Calculated results with some random noise added

crystal, case, theory, remark, migration barrier (along [0 1 0]) [eV]
Al2O3, "N_O–V_O complex with charge -1, θ-phase", approximate HSE06, At the highest saddle the closed shell isn't the lowest electronic state, 5.1